ML-r2SCAN with HSE06 band edges gives interstitial Zr in Ca2ZrO4 [I4/mmm] (in the growth that favours it most) (remark: further charges may be stable) a formation energy with Fermi level in mid gap of -1.3 eV.